## Sc2Ta3N4 in P-3m1
ML-r2SCAN results
real relative permittivity (n² − k²) at 633 nm: 0

## ScIr2 on Ge(111)
ML-r²SCAN with HSE06 band edges results
remark: this method failed a lab check
p-type Schottky barrier: 0.2 eV

## Rh2InAs in P21
ML-r²SCAN+rVV10 results
E_coh per atom: 4.8 eV/atom

## Fe2Ba3SO9 in P-3m1, trigonal
ML-r²SCAN+U results
electron effective mass in the ab plane: 2.6 mₑ